ML estimates for real and hypothetical materials.

Task: estimate the ML-hybrid DFT (HSE06) result for Cd(HF)(AsF6)2 (P21/c).
Answer: optical dielectric constant 2.0

Task: estimate the ML-DFT (r2SCAN) result for B28C3 (P1).
Answer: ε_elec from r2SCAN 7.8

Task: estimate the ML-hybrid DFT (HSE06) result for La2SrZnTi2O9 (P21/c).
Answer: optical dielectric constant 4.8

Task: estimate the ML-DFT (r2SCAN) result for ZnSi(PO4)2 (C2/m, monoclinic).
Answer: optical dielectric constant 2.9